Crystal  Symmetry  Case  Method  Remark  Result
beta-Fe2O3  -  O vacancy hopping, ion charge: -2, path: the easiest  ML-r²SCAN on a learned potential's paths  -  migration barrier 0.97 eV
NaTa0.5Sb0.5O3/CaSn0.75Ge0.25O3 on CaZr0.5Ge0.5O3(001)  -  -  an ML model of a dielectric-dependent hybrid + spin-orbit coupling  this method failed a lab check  electron barrier from the first layer into the second -0.55 eV
Li7CaTl7Si11O37  C2/m, No. 12  -  ML-r²SCAN+rVV10, averaged at 300 K  -  mean hole mass 5.0 mₑ
Ti7Mo(CO3)16  P-1, No. 2  -  ML-r2SCAN  -  shear modulus 27.1 GPa
Ag2HgSiTe2Se2  C2, No. 5  Ti interstitial  an ML model of the study of a defect (r²SCAN+rVV10, against HSE06's band edges)  further charges may be stable  defect's formation energy in mid-gap, under the growth that favours it 2.29 eV
Ba2Zn5Ga3  P63/mmc, No. 194  -  ML-r²SCAN, quasi-harmonic to first order  -  mean linear thermal expansion at 300 K by r2SCAN 20.6 10⁻⁶/K
InAs/InxAl1−xAs (x = 0.3125) heterojunction on a (001) AlAs0.375Sb0.625 substrate  -  -  ML-HSE06 + spin-orbit coupling  this method failed a lab check  electron barrier from the first layer into the second 0.93 eV
Cd(0001)/rhombohedral MoB2-structured MoB2(10−14)  -  -  ML-r²SCAN+rVV10  this method failed a lab check  work of separation 1.77 J/m²
amorphous Sn58In21Al21 oxide  -  -  ML-r²SCAN with HSE06's shift  a learned potential made the glass; this method failed a lab check  estimated Tauc gap 2.51 eV
Li2AcInSe4  I-42m, No. 121  (102) face  ML-r2SCAN  -  surface energy 0.49 J/m2
Rh(111)/monoclinic tungsten trioxide-structured WO3(010)  -  -  ML-r²SCAN+rVV10 with HSE06 band edges  -  electron barrier 0.05 eV
Mg2TeS  Cm, No. 8  -  ML-r2SCAN  -  electronic permittivity 4.53
LiInO2  R-3m, No. 166  Li-on-In antisite  ML-DD-RSH-CAM  further charges may be stable  transition level above valence band (0/-1) 1.93 eV
CeAg2TlO4  I-42m  -  ML-r²SCAN+rVV10  -  estimated band gap 0.00 eV
In0.25Al0.5625Ga0.1875P/In0.125Al0.875As0.9375P0.0625 heterojunction on a (110) GaAs substrate  -  -  ML-HSE06 + spin-orbit coupling  this method failed a lab check  electron barrier from the first layer into the second 0.00 eV
Mn5Zn  Cmmm, No. 65  (132) face  ML-r2SCAN  -  work function 4.33 eV
SrCaSn2O6  P4/mmm, No. 123  -  ML-r2SCAN  -  energy of formation -2.42 eV/atom
Cs2K2OCl2  I4/mmm, No. 139  -  ML-r²SCAN+rVV10  -  energy of formation -1.87 eV/atom
Zr5Ge3Te  Aea2  -  ML-r2SCAN  -  plasma frequency 2.58 eV
Na7ZnInF12  P1, No. 1  -  ML-HSE06  -  electronic permittivity 1.91
Cmcm Gd3NbO7(100) on R-3m Bi2GeTe4(0001)  -  -  ML-r²SCAN+rVV10 with HSE06 band edges  4f levels left out  valence offset (film less substrate) -1.62 eV
amorphous Mg54Si46 oxide  -  -  ML-r2SCAN  a learned potential made the glass  formation energy -2.93 eV/atom
Ba2Sc2Se5  Cmcm  -  ML-r²SCAN+rVV10  -  mean lattice thermal conductivity with one isotope of each element at 300 K by the Boltzmann equation in r2SCAN 1.42 W/(m K)
amorphous Ir49Si27Pb24 oxide  -  -  ML-r²SCAN+rVV10  a learned potential made the glass  formation energy -1.89 eV/atom
InSe(0001) (P-6m2) grown on KAuO2(011) (Pmmm)  -  -  ML-r²SCAN+rVV10 with HSE06 band edges  -  valence offset (film less substrate) 0.45 eV
GaAs1−xPx (x = 0.0625)/AlxGa1−xP (x = 0.6875) heterojunction on a (001) GaAs0.9375Sb0.0625 substrate  -  -  ML-HSE06 + spin-orbit coupling  this method failed a lab check  hole barrier from the first layer into the second 0.67 eV
CuAsO2  C2, No. 5  -  ML-r2SCAN  -  static permittivity 7.7
Co2FeSi(111) (Fm-3m)/InP(110) (F-43m) junction  -  -  ML-r²SCAN+rVV10  this method failed a lab check  work of separation 2.77 J/m²
RuAl(110)/zircon-structured HfSiO4(100)  -  -  ML-r²SCAN+rVV10 with HSE06 band edges  -  electron barrier 2.71 eV
ZrV2Ga4  I4/mmm, No. 139  (100) face  ML-r2SCAN  -  work function 4.47 eV
Ge20Pd3Pt9  Pnma, No. 62  -  ML-r2SCAN  -  plasma frequency 2.89 eV
Cmcm ZrTe5(010) on Pbca PdSe2(001)  -  -  ML-r²SCAN+rVV10  this method failed a lab check  work of separation 0.29 J/m²